The following values are all machine-learning estimates of the named functional's results, rather than calculations or measurements. Some random noise has been added.

Turning to the Ag(111)/Ti2N(101) (anti-rutile structure) interface after the addition of Cl at 6.2 atoms per nm² (remark: not checked against measurements), the estimated r2SCAN relaxed separation energy per unit area amounts to about 0.07 J/m².
For the 1NN complex of vanadium substituting for Ge with vanadium at a site normally held by Ge in SiGe (F-43m) (remark: all defects neutral), the pair binding energy expected from estimated HSE06 is about 0.40 eV.
The short answer is that the estimated r2SCAN energy of segregation (dopant at the optimal interface site minus dopant in the semiconductor) for substitutional Bi on the Ge site at the amorphous La2O3/Ge(001) interface (remark: an idealized interface; a learned potential made the glass) is about -1.25 eV.
Next is Cr(110) bonded to Ta-ended TaN(0001) (tungsten carbide structure) with a sheet density of 1.0e15 Si atoms per cm² in between (remark: this method has passed no lab check, and failed one on pairs that react), where estimated r2SCAN+rVV10 puts the relaxed work of separation (impurity left on the energetically preferred surface) at 3.4 J/m2.
